Rough figures, taken from calculations and perturbed at random.

With the approximate r2SCAN meta-GGA functional, the lowest energy found relative to the nearest pair (charge +1, 5.06 Å apart) for a Cl–Mo defect pair (Cl_{S}–Mo_{W}) in tungstenite (tungsten disulfide) (No. 194) works out to about 0.2 eV.
Approximate r2SCAN with HSE06 band edges predicts the electron barrier for Lu on BAs (110) (remark: this method failed a lab check: a barrier's change between two contacts on one III–V crystal; this method failed a lab check: a barrier's change between two nitrides or other such compounds on Si or Ge) to be 1.33 eV.
Our approximate r2SCAN meta-GGA estimate of the segregation energy at the deepest site for tantalum containing dissolved manganese at 400 kelvin is -0.8 eV.
Note on the C2/m In₂Ge₂O₇ (010)/Fm3̄m ScN (100) interface: conduction offset (film less substrate) with approximate r2SCAN+rVV10 with HSE06 band edges is about -0.36 eV.
With approximate PBE0, the binding energy (positive if they attract) (N_O(+5) + Ti_Hf(0) → N_O–Ti_Hf(+5)) for a N–Ti defect pair (N_{O}–Ti_{Hf}) in monoclinic hafnia (No. 14) (remark: the host may rearrange around N_O–Ti_Hf(+5); N_O(+5) may not be converged) is 0.64 eV.
According to approximate HSE06 hybrid DFT, the binding energy (positive if they attract) (Ti_Mg(0) + v_Mg(-2) → Ti_Mg–v_Mg(-2)) for a Ti–vacancy defect pair (Ti_{Mg}–V_{Mg}) in magnesium oxide equals about 0.33 eV.
What does approximate HSE06 hybrid DFT give for the transition level above valence band (+1/0) of Hf on Zr's site next to Ti on Zr's site in monoclinic ZrO2 (P21/c)? about 0.61 eV.
In approximate r2SCAN+rVV10 with HSE06 band edges, the conduction offset (film less substrate) associated with the Fm3̄m Rb₂S (111)/Amm2 BaTiO₃ (100) interface is about 1.1 eV.
Checked the approximate HSE06 with spin–orbit coupling hole barrier from the first layer into the second for the ZnSe₁₋ₓTeₓ (x = 0.0625)/Si₁₋ₓGeₓ (x = 0.875) interface on a (110) GaAs substrate and got about -1.24 eV.
The table lists the approximate r2SCAN meta-GGA migration barrier (within the (0 0 1) plane) for Cᵢ migration in bulk 2H-molybdenum disulphide (q=0) as about 2.65 eV.
According to approximate r2SCAN meta-GGA, the segregation energy (from the interior of Si) for interstitial oxygen at the interface of Si₀.₇₅Ge₀.₂₅ grown on (110)-oriented silicon (0.6×10¹⁴ cm⁻²) (remark: the alloy is an ordered stand-in) equals about -0.13 eV.
When an a-Ta₀.₆Ti₀.₄O₂.₃/GaAs gate stack (remark: a learned potential made the glass; this method failed its lab check) is treated with approximate r2SCAN with hybrid band edges, the electron barrier is about 1.0 eV.
The table lists the approximate HSE06 hybrid DFT conduction band offset (Ge less Si0.25Ge0.75) for the interface of Ge on Si0.25Ge0.75(001) (remark: the alloy is an ordered stand-in) as about 0.11 eV.
In the case of a F–P defect pair (F_{N}–P_{N}) in gallium nitride, the metastable transition level below conduction band (+1/0) from approximate HSE06 hybrid DFT is 1.16 eV.
Using approximate HSE06 hybrid DFT, we find that the metastable transition level below conduction band (-1/-2) for an Al–N defect pair (Al_{Hf}–N_{O}) in baddeleyite-type hafnia is about 2.7 eV.
The short answer is that the approximate r2SCAN+rVV10 with HSE06 band edges hole barrier for a Fd3̄m YIr₂ (110) contact to Pnma GeS (001) (remark: this method failed a lab check: a barrier's change between two metals on one substrate) is 0.54 eV.
The approximate HSE06 hybrid DFT data give the transition level below conduction band (+1/0) for a vacancy of O next to a vacancy of O in wurtzite BeO (P63mc) as about 5.47 eV.
